Values estimated by a neural network for possibly hypothetical materials (not first-principles results):

Calculations on Ti₃Mg₄N₆ (R3̄m, #166) with ML-DFT-r2SCAN yield a plasma frequency along the direction where it is highest of 3.64 eV.